These calculated values have been blurred a little, so none is exact.

Approximate HSE06 hybrid DFT puts the E_bind for neutral defects (positive = bound) for Al substituting for Ga neighboring an O vacancy in β-gallium(III) oxide (C2/m) at -0.50 eV.
For the change in electron barrier height (ΔΦB,n) for a substitutional selenium dopant at the a-Ti₀.₅₀(Si,Ge)0.50-on-Si₀.₅Ge₀.₅ contact (wide sample 6, atomic layer 2, Si site 3, neighbouring atoms: 2 Ge and 2 Si), the approximate r2SCAN (VASP, relaxed) value is -0.31 eV.
Approximate r2SCAN meta-GGA | the Na impurity in Al at T = 400 K | free energy of solute segregation to grain boundaries | -0.71 eV
This section concerns F substituting for O neighboring Ti substituting for Hf in zircon-type hafnium orthosilicate, whose E_bind for (F_{O}-Ti_{Hf})• from F_{O}• + Ti_{Hf}× (positive = bound) in approximate r2SCAN meta-GGA is about 0.20 eV.
The approximate HSE06 hybrid DFT result for the E_bind for neutral defects (positive = bound) of C substituting for O neighboring Ti substituting for Al in alpha-aluminum oxide (R3̄c) is 1.9 eV.
With approximate HSE06 hybrid DFT, the E_bind for neutral defects (positive = bound) for Be substituting for B neighboring Si substituting for As in c-boron arsenide is 0.00 eV.
At the approximate r2SCAN+rVV10 with HSE06 band edges level, the conduction band lineup (WSSe measured from WSe₂) for a WSSe/WSe₂ heterobilayer is 0.32 eV.
The value we adopt for the approximate dielectric-dependent hybrid + SOC valence band lineup (β-AlIn₀.₂₅Ga₀.₇₅O₃ measured from β-Al₀.₂₅Ga₁.₇₅O₃) of β-AlIn0.25Ga0.75O3/β-Al0.25Ga1.75O3 on β-Ga2O3(010) (remark: this method failed a lab check: barrier for holes) is -0.1 eV.
The approximate HSE06 hybrid DFT result for the energy at an interstitial site in the interface with respect to the main interfacial site of Cu_i at the Ge/Si₀.₂₅Ge₀.₇₅(001) heterointerface (1.59×10¹⁴ cm⁻²) (remark: another sort of site lies lower; the alloy is an ordered stand-in) is about 0.03 eV.
Evaluating the (-/3-) CTL below the CBM for Mg substituting for Hf neighboring N substituting for O in monoclinic HfZrO₄ (HZO) (Pc, alloy in an ordered configuration) with approximate HSE06 hybrid DFT gives about 3.0 eV.
